Learned estimates of DFT results for possibly hypothetical materials.

[ML-DFT-r2SCAN] tetragonal CoNi6Sb (P4/mmm): shear modulus G = 85 GPa
[ML-DFT-r2SCAN] cubic YFePd4 (F-43m): shear modulus G = 49 GPa
[ML-r2SCAN+rVV10] Sc2Li (P63/mmc): shear modulus G = 22.9 GPa
[ML-DFT-r2SCAN] orthorhombic CaTa4C4Se (Pmma): shear modulus G = 113 GPa